* largely disordered Ca3Ir/a-Al2O3, with 7 interfacial O atoms per nm²: ML-r2SCAN (remark: a learned potential made the glass) unrelaxed Wad 2.5 J m⁻²
* crystalline NbTaN2/a-HfSiO4, with 7 interfacial O atoms per nm²: ML-r2SCAN (remark: a learned potential made the glass) unrelaxed Wad 2.8 J m⁻²
* largely disordered BaMo on amorphous HfSiO4: ML-r2SCAN (remark: a learned potential made the glass) unrelaxed Wad 2.6 J m⁻²
* ZrCo/a-HfO2: ML-r2SCAN (remark: a learned potential made the glass) unrelaxed Wad 3.4 J m⁻²
* W3Si/a-HfO2: ML-r2SCAN (remark: a learned potential made the glass) unrelaxed Wad 2.1 J m⁻²
* PdSc/a-HfO2: ML-r2SCAN (remark: a learned potential made the glass) unrelaxed Wad 3.2 J m⁻²
* Ga3Fe/a-HfSiO4: ML-r2SCAN (remark: a learned potential made the glass) unrelaxed Wad 0.4 J m⁻²
* Mg3Ba/a-HfO2: ML-r2SCAN (remark: a learned potential made the glass) unrelaxed Wad 1.9 J m⁻²